Surrogate-model predictions

At the ML-predicted HSE06 level, the P_O-Zr_Ti pair in anatase TiO2 in I41/amd (remark: shallow levels aren't counted) shows a ε(+5/-1) − E_V of 2.65 eV. At the ML-estimated HSE06 level, Ga substituting for C as a nearest neighbour of Cl substituting for C in 4H-SiC in P63mc (remark: shallow levels aren't counted) shows a ε(0/-1) above the valence band maximum of 2.9 eV. According to surrogate HSE06, the C_Ge-Sr_Ge pair in alpha-quartz GeO2 (remark: shallow levels aren't counted) has a transition level above valence band (+1/0) of 1.26 eV. At the ML-estimated HSE06 level, Ag substituting for Hf adjacent to Ti substituting for Hf in monoclinic HfO2 (remark: shallow levels aren't counted) shows a -2/-3 thermodynamic level (from VBM) of 2.01 eV. At the ML-predicted HSE06 level, the Cu interstitial with S at an interstitial site as its nearest neighbour in 2H-MoS2 (remark: shallow levels aren't counted) shows a ε(+1/-1) − E_V of 0.89 eV. At the ML-estimated HSE06 level, the C_Zr-Sc_Zr pair in monoclinic ZrO2 (remark: shallow levels aren't counted) shows a ε(0/-1) above the valence band maximum of 1.06 eV. According to estimated HSE06, a Te atom occupying an O site beside N replacing an O atom in θ-Al2O3 (remark: shallow levels aren't counted) has a transition level above valence band (0/-1) of 3.08 eV. According to ML-HSE06, Sr occupying one La site in the first coordination shell of a single Li interstitial in hexagonal La2O3 in P-3m1 (remark: shallow levels aren't counted) has a 0/-2 ionization level above the VBM of 5.17 eV.